Crystal; Theory; Remark; Result
In0.8125Ga0.1875As0.875Sb0.125/AlSb heterojunction, strained to Al0.875Ga0.125Sb (001); ML-HSE06 + SOC; this method failed a lab check; conduction band offset of AlSb with respect to In0.8125Ga0.1875As0.875Sb0.125 1.44 eV
Al0.5Ga0.5As0.9375P0.0625/AlGaAs (Al content 25%) heterojunction, strained to GaAs0.25P0.75 (001); ML-HSE06 + SOC; this method failed a lab check; conduction band offset of Al0.25Ga0.75As with respect to Al0.5Ga0.5As0.9375P0.0625 0.14 eV
In0.125Al0.4375Ga0.4375As/InGaAs (In content 25%) heterojunction, strained to GaAs (001); ML-HSE06 + SOC; this method failed a lab check; conduction band offset of In0.25Ga0.75As with respect to In0.125Al0.4375Ga0.4375As -0.53 eV
HgMgTe (Hg content 50%)/Hg0.3125Cd0.625Mg0.0625Te heterojunction, strained to CdTe (001); ML-HSE06 + SOC; this method failed a lab check; conduction band offset of Hg0.3125Cd0.625Mg0.0625Te with respect to Hg0.5Mg0.5Te -0.19 eV
SiGe (Ge content 96.875%)/MgS heterojunction, strained to Si0.72Ge0.28 (001); ML-HSE06 + SOC; this method failed a lab check; conduction band offset of MgS with respect to Si0.03125Ge0.96875 0.40 eV
SiGe (Ge content 15.625%)/SiGe (Ge content 37.5%) heterojunction, strained to Si0.6875Ge0.3125 (001); ML-HSE06 + SOC; this method failed a lab check; conduction band offset of Si0.625Ge0.375 with respect to Si0.84375Ge0.15625 0.18 eV
In0.125Al0.3125Ga0.5625As/Si0.875Ge0.09375Sn0.03125 heterojunction, strained to Si (001); ML-HSE06 + SOC; this method failed a lab check; conduction band offset of Si0.875Ge0.09375Sn0.03125 with respect to In0.125Al0.3125Ga0.5625As -0.34 eV
In0.6875Al0.125Ga0.1875P/InP heterojunction, strained to GaAs (001); ML-HSE06 + SOC; this method failed a lab check; conduction band offset of InP with respect to In0.6875Al0.125Ga0.1875P -0.27 eV
SiSn (Sn content 12.5%)/SiGe (Ge content 93.75%) heterojunction, strained to Si0.75Ge0.25 (001); ML-HSE06 + SOC; this method failed a lab check; conduction band offset of Si0.0625Ge0.9375 with respect to Si0.875Sn0.125 0.38 eV
ZnSeTe (Te content 12.5%)/Zn0.3125Mg0.6875S0.5Se0.5 heterojunction, strained to Ge (110); ML-HSE06 + SOC; this method failed a lab check; conduction band offset of Zn0.3125Mg0.6875S0.5Se0.5 with respect to ZnSe0.875Te0.125 0.27 eV
InGaP (In content 81.25%)/HgZnSe (Hg content 31.25%) heterojunction, strained to InP (110); ML-HSE06 + SOC; this method failed a lab check; conduction band offset of Hg0.3125Zn0.6875Se with respect to In0.8125Ga0.1875P -0.32 eV
CdSe/Hg0.4375Cd0.125Mg0.4375Se heterojunction, strained to GaSb (001); ML-HSE06 + SOC; this method failed a lab check; conduction band offset of Hg0.4375Cd0.125Mg0.4375Se with respect to CdSe -0.07 eV
CdMgSe (Cd content 12.5%)/In0.125Ga0.875As0.4375Sb0.5625 heterojunction, strained to In0.82Al0.18As (001); ML-HSE06 + SOC; this method failed a lab check; conduction band offset of In0.125Ga0.875As0.4375Sb0.5625 with respect to Cd0.125Mg0.875Se -0.53 eV
ZnCdSe (Zn content 25%)/HgCdS (Hg content 50%) heterojunction, strained to InP (110); ML-HSE06 + SOC; this method failed a lab check; conduction band offset of Hg0.5Cd0.5S with respect to Zn0.25Cd0.75Se -0.60 eV
In0.75Ga0.25P/Al0.625Ga0.375As on GaAs(001); ML-HSE06 + SOC; this method failed a lab check; conduction band offset of Al0.625Ga0.375As with respect to In0.75Ga0.25P 0.39 eV
InAsSb (Sb content 12.5%)/AlGaSb (Al content 31.25%) heterojunction, strained to InAs (110); ML-HSE06 + SOC; this method failed a lab check; conduction band offset of Al0.3125Ga0.6875Sb with respect to InAs0.875Sb0.125 1.15 eV